| Crystal | Space group | Functional | low-frequency dielectric constant |
|---|---|---|---|
| Ba6In7LiS2Se15 | #2 | ML-r2SCAN and r2SCAN+rVV10 | 13.7 |
| Hg3Na16Te8 | #166 | ML-r2SCAN and r2SCAN+rVV10 | 10.4 |
| K2CoF4 | I4/mmm | ML-r2SCAN+U and HSE06 | 6.6 |
| Cl2ORa2 | #72 | ML-r2SCAN and r2SCAN+rVV10 | 9.1 |
| Al3As6Ga2Tl | #147 | ML-r2SCAN+rVV10 | 13.9 |
| BaCr2Se4 | #227 | ML-r2SCAN and HSE06 | 12.1 |
| MgNiO6Ti2 | #146 | ML-PBEsol+U | 19.2 |
| CrO5Si2 | #12 | ML-r2SCAN+U, with HSE06's ε∞ | 5.03 |
| CdO4Ru | #215 | ML-r2SCAN and HSE06 | 10.6 |
| SeS7 | C2221 | ML-r2SCAN and r2SCAN+rVV10 | 4.89 |
| PbCoF4 | Cc | ML-PBEsol+U | 21.4 |
| Cd5O11Ti3 | #2 | ML-r²SCAN | 25.2 |
| CrF10RaWZn | #148 | ML-r2SCAN+U and HSE06 | 7.6 |
| As2Ca10O25Ta4 | #212 | ML-PBEsol+U | 14.6 |
| Ba3TiO5 | I4/mcm | ML-r²SCAN | 27.8 |
| lanthanum orthoniobate | #72 | ML-r²SCAN | 20.7 |
| Cs5SnSbP2 | P1 | ML-r2SCAN and r2SCAN+rVV10 | 11.1 |
| CoMoTeO6 | P3m1 | ML-r2SCAN+U, with HSE06's ε∞ | 15.2 |
| AuO6Ra2Sc | #225 | ML-r²SCAN | 22.8 |
| Ba2N4NaRe | #11 | ML-r²SCAN | 13.1 |
| molybdenum(VI) fluoride | #229 | ML-r2SCAN and HSE06 | 4.37 |
| F2O4Rb5Sb | #1 | ML-r²SCAN | 7.2 |
| BaFe4O8Sr | #162 | ML-PBEsol+U | 18.2 |
| BiO3Y3 | #12 | ML-r²SCAN | 27.1 |